Estimated by a model fitted to DFT

tetragonal TaO$_{2}$(110) on orthorhombic ZrPtGe(001) by estimated r2SCAN+rVV10 → separation work 2.03 J/m²
hexagonal ScB$_{2}$(0001) on rhombohedral LaAlO$_{3}$(01$\bar{1}$2) by estimated r2SCAN+rVV10 (remark: this method failed a lab check: work of separation) → separation work 2.01 J/m²
hexagonal NdGa$_{2}$(0001) on hexagonal Pd$_{2}$Si(0001) by estimated r2SCAN+rVV10 → separation work 2.91 J/m²
Cu$_{3}$Au(111)–rutile-structured GeO$_{2}$(110) interface by estimated r2SCAN+rVV10 (remark: this method failed a lab check: a work of adhesion's change between two substrates) → ideal work of separation (W$_{sep}$) 1.1 J/m²
hexagonal BaAg$_{5}$(11$\bar{2}$1) on orthorhombic SrZnO$_{2}$(100) by estimated r2SCAN+rVV10 (remark: this method failed a lab check: work of separation) → separation work 1.1 J/m²
tetragonal FePt(100) on γ-Sr$_{2}$GeSe$_{4}$(100) by estimated r2SCAN+rVV10 (remark: this method failed a lab check: work of separation) → separation work 1.4 J/m²
monoclinic Ta$_{2}$Se$_{3}$(10$\bar{1}$) on fcc Pd(110) by estimated r2SCAN+rVV10 → separation work 1.71 J/m²
Pt(111)–4H-structured SiC(10$\bar{1}$0) interface by estimated r2SCAN+rVV10 (remark: this method failed its lab check) → ideal work of separation (W$_{sep}$) 3.83 J/m²
P3121 BeF2(10-10) on R-3c IrF3(10-11) by estimated r2SCAN+rVV10 → separation work 1.39 J/m²